Estimates, from a fitted model

For each compound: ML-estimated compression modulus [gigapascals]; ML-estimated melting temperature T_m [kelvin]
EuCu2Si1.6Ge0.4, 91, 1438
nickel rhodium selenide (Ni0.402Rh0.268Se2), 71, 1018
calcium gallium sulfide (Ca2Ga2S5), 53, 1356
Ca4Re2Sb, 58, 1404
tantalum cadmium chloride (TaCd2Cl9), 16.1, 619
Rh-Yb compound Rh3Yb, 181, 1782
tetragonal TbBaAsO [P4/nmm], 64, 2019
V2.29Cr0.3Ti0.3895Mn0.0205O5, 178, 1850